Output of a DFT surrogate for real and hypothetical materials

| Formula | Theory | Remark | Result |
|---|---|---|---|
| amorphous Ge0.78Ti0.22O1.26N0.49 | ML-HSE | a learned potential made the glass | estimated energy gap including band tails 3.2 eV |
| amorphous Te87Ga8Ge5 | ML-HSE | a learned potential made the glass | estimated energy gap excluding band tails 1.2 eV |
| amorphous Si0.68Ta0.19Sr0.13O1.33N0.42 | ML-HSE | a learned potential made the glass | estimated energy gap including band tails 3.8 eV |
| amorphous As13Ge34S53 | ML-HSE | a learned potential made the glass | estimated energy gap excluding band tails 2.4 eV |
| amorphous La0.62Si0.38O0.97N0.48 | ML-HSE | a learned potential made the glass | estimated energy gap including band tails 3.9 eV |
| amorphous Sb41Se36Si13Ge10 | ML-HSE | a learned potential made the glass | estimated energy gap excluding band tails 1.6 eV |
| amorphous Te58Ge19Si15Ga8 | ML-HSE | a learned potential made the glass | estimated energy gap excluding band tails 1.5 eV |
| amorphous S54As27Ge19 | ML-r²SCAN+D3 | a learned potential made the glass | estimated energy gap excluding band tails 2.0 eV |
| amorphous As47Sb6I47 | ML-r²SCAN+D3 | a learned potential made the glass | estimated energy gap excluding band tails 1.2 eV |
| amorphous Sc2O3-Al2O3-SiO2 (molar ratio 39.8:22.8:37.4) | ML-r²SCAN | a learned potential made the glass | estimated energy gap including band tails 4.2 eV |
| amorphous Te21Sb36Si7Se36 | ML-HSE | a learned potential made the glass | estimated energy gap excluding band tails 1.7 eV |
| amorphous Ta39As31La30 oxynitride with 9% N | ML-HSE | a learned potential made the glass | estimated energy gap including band tails 4.3 eV |
| amorphous Si0.65Sc0.24La0.11O1.17N0.43 | ML-HSE | a learned potential made the glass | estimated energy gap including band tails 4.4 eV |
| amorphous Al2O3-Sc2O3-La2O3-SiO2 (molar ratio 42.3:42.3:7.7:7.7) | ML-r²SCAN | a learned potential made the glass | estimated energy gap including band tails 4.1 eV |
| amorphous As64Al20Mg16 oxide | ML-r²SCAN | a learned potential made the glass | estimated energy gap including band tails 3.4 eV |
| amorphous Al0.64La0.19Sc0.17O1.13N0.25 | ML-r²SCAN | a learned potential made the glass | estimated energy gap including band tails 3.2 eV |
| amorphous Y68Se32 oxynitride with 21% N | ML-r²SCAN | a learned potential made the glass | estimated energy gap including band tails 2.8 eV |
| amorphous Y2O3-SiO2-Ta2O5 (molar ratio 51.9:45:3.1) | ML-r²SCAN | a learned potential made the glass | estimated energy gap including band tails 4.4 eV |
| amorphous La40As39Ta21 oxide | ML-HSE | a learned potential made the glass | estimated energy gap including band tails 5.0 eV |
| amorphous SiO2-TiO2-SrO (molar ratio 43:40:17) | ML-r²SCAN | a learned potential made the glass | estimated energy gap including band tails 3.2 eV |
| amorphous Ge24Te76 | ML-HSE | a learned potential made the glass | estimated energy gap excluding band tails 1.2 eV |
| amorphous Sr0.55Si0.38La0.07O0.77N0.43 | ML-HSE | a learned potential made the glass | estimated energy gap including band tails 3.2 eV |
| amorphous La0.49Si0.43Mg0.08O1.22N0.3 | ML-HSE | a learned potential made the glass | estimated energy gap including band tails 4.4 eV |
| amorphous Si0.84La0.09Sr0.07O1.35N0.36 | ML-HSE | a learned potential made the glass | estimated energy gap including band tails 4.6 eV |